Estimated by a model fitted to DFT

P6$_{3}$mc PbI$_{2}$(0001) [4H polytype]/I-42m Cu$_{2}$ZnGeSe$_{4}$(001) by ML-estimated r2SCAN+rVV10 -> work of separation 0.25 J m-2
C2/m TiO(20-1)/Pnma IrSi(101) by ML-estimated r2SCAN+rVV10 -> work of separation 2.72 J m-2
I-4 Cu$_{2}$ZnSnSe$_{4}$(001)/I-4 ZnAl$_{2}$Se$_{4}$(100) by ML-estimated r2SCAN+rVV10 -> work of separation 0.57 J m-2
P6$_{3}$/mcm Hf$_{5}$Si$_{3}$(10-10)/Pbcn BiVO$_{4}$(010) by ML-estimated r2SCAN+rVV10 (remark: this method failed a lab check: work of separation) -> work of separation 3.2 J m-2
I41/amd Sn(110) on R-3m RbLaS2(10-14) by ML-estimated r2SCAN+rVV10 (remark: this method failed a lab check: work of separation) -> work of separation 0.46 J m-2
I4/mmm VNi$_{3}$(112)/R-3 CrCl$_{3}$(0001) by ML-estimated r2SCAN+rVV10 (remark: this method failed a lab check: work of separation) -> work of separation 0.41 J m-2
Fm-3m Co$_{2}$MnSi(110)/P6/mmm YB$_{2}$(10-11) by ML-estimated r2SCAN+rVV10 -> work of separation 2.88 J m-2
Im-3m Na(110)/Pm-3m TaIr$_{3}$(100) by ML-estimated r2SCAN+rVV10 -> work of separation 1.73 J m-2
C2/m Ni$_{3}$Sn$_{4}$(001)/Pm-3m NiAl(111) by ML-estimated r2SCAN+rVV10 -> work of separation 2.64 J m-2
I-42d CuInS$_{2}$(110)/Pbca ZnAs(010) by ML-estimated r2SCAN+rVV10 -> work of separation 0.8 J m-2
P-3m1 MgCl$_{2}$(0001)/I4/mmm K$_{2}$UO$_{4}$(001) by ML-estimated r2SCAN+rVV10 -> work of separation 0.22 J m-2
F-43m BAs(110) on Pm-3m Ca3BiN(110) by ML-estimated r2SCAN+rVV10 -> work of separation 0.98 J m-2